Estimates, from a fitted model

compound | ML-estimated band gap [eV]
HCrAs2O7 3.06
Cu2ZnGe0.14Si0.86Se4 (No. 31) 2.01
Na6Mg4Zr6Si2Se23 1.95
Sr4OI0.48Br5.52 5.67
EuFeS3 (Pnma) 0.82
Bi0.09Sb1.91Te3 (No. 166) 0.23
GaInCuO4 2.29
Li2TeIrO6 1.16
K2Cd3B15.8Fe0.2O28 3.56
LiRbZnS2 3.76
Sr2As3S5O18 5.11
Ag0.9K0.1O 0.96
GePbO4 2.26
SrReH9 3.73
K0.9Na0.1BaAlF6 10.31
Ba11As0.01P5.99O26 5.82